ML-r²SCAN, quasi-harmonic to first order gives triclinic Sr2La6Mg3BeAl2O18 [#2] an αV/3 at 300 K (r2SCAN) of 11 10⁻⁶/K.

ML-r²SCAN predicts that orthorhombic Ag12HgGe4Te4S11 [#45] has an average lattice thermal conductivity κL at 300 K without isotope scattering (Boltzmann transport equation, r2SCAN) of 0.27 W m-1 K-1.

ML-r²SCAN with hybrid band edges gives amorphous Ca0.9Lu0.1O1.05 deposited on GaN (remark: a learned potential made the glass; this method failed a lab check) a conduction band discontinuity ΔEc (positive if higher in Ca0.9Lu0.1O1.05) of 1.0 eV.

ML-r²SCAN gives tetragonal Ta-Nb-W-Re compound Ta2Nb2WRe3 [#129] a plasma frequency ωp of 5.7 eV.

ML-r²SCAN+rVV10 with HSE06 band edges gives the ML SnS2/Al(111) interface (remark: this method failed a lab check) an n-SBH of 0.9 eV.

ML-r²SCAN gives the crystalline Hf3MoC4/amorphous HfO2 interface, with 7 O/nm² at the interface (remark: a learned potential made the glass) a work of adhesion Wad for rigid separation of 3.0 J m⁻².

ML-r²SCAN+rVV10 gives monolayer MoSi2N4 on Td-WTe2 a work of adhesion W_adh for rigid separation of 0.3 J m⁻².

ML-BEEF-vdW, on RPBE's structures gives rhombohedral scandium titanium molybdenum nitride Sc6Ti10MoN10(01-12) [#167] an E_ads of CO (BEEF-vdW) of -3.0 eV.

ML-r²SCAN gives Cu3Co on amorphous HfO2 (remark: a learned potential made the glass) a work of adhesion Wad for rigid separation of 1.4 J m⁻².

ML-r²SCAN predicts that YAu on AlSb(001) has an interfacial energy σ of 0.0 J m⁻².

an ML model of a dielectric-dependent hybrid with spin–orbit coupling predicts that AgNbO3/K0.5Na0.5Ta0.5Nb0.5O3 on SrTiO3(001) (remark: this method failed a lab check) has a conduction band discontinuity ΔEc (positive if higher in K0.5Na0.5Ta0.5Nb0.5O3) of 0.4 eV.

ML-HSE06 predicts that the (010) surface of HfSnF6 [P2/c] (from the bulk band edges) has a valence band maximum below the vacuum level of 6.9 eV.